* Ti-terminated titanium tin carbide (0001) covered by iron(110): ML-r2SCAN+rVV10 (remark: this method failed a lab check) interfacial cleavage energy 4.76 J m⁻²
* CrNi6Ir in I4/mmm, no. 139, (100) facet: ML-DFT (r2SCAN) electron work function 4.79 eV
* bismuth oxyiodide (001) [P4/nmm]/zinc fluoride (100) [P42/mnm], lattice match 4: ML-r2SCAN+rVV10 (remark: this method failed a lab check) work of separation (WoS) 0.17 J m⁻²
* magnesium fluoride (100) covered by CuZn(110): ML-r2SCAN+rVV10 with HSE06 band edges electron Schottky barrier 2.70 eV
* SrB2O3(OH)2 in P2/c, no. 13, neutral H vacancy defect, H-rich: ML-DFT (r2SCAN) formation enthalpy 3.16 eV
* BaInBi4 in F-43m: ML-PBEsol+SOC resistivity ρ at 300 K 91 uOhm cm
* Sr5Y8Ag5Ir in C2/m: ML-DFT (r2SCAN) predicted energy gap 0.00 eV
* Y2SiAgMo2 in Cmmm, no. 65: ML-DFT (r2SCAN) incompressibility 113 GPa
* amorphous Si22As5Se40Te33: an ML model of a learned potential density 3.98 g/cm^3
* melt-quenched amorphous Y0.69Ti0.19Sr0.12O1.54: ML-DFT (r2SCAN) (remark: a learned potential made the glass) DC dielectric constant 18.7
* Cu in Fm-3m, dilute Zn solute: ML-DFT (r2SCAN) enthalpy of dissolution of the solute from its elemental form -0.26 eV
* Mo2CoRh5 in Amm2, no. 38, (111) facet: ML-DFT (r2SCAN) electron work function 4.65 eV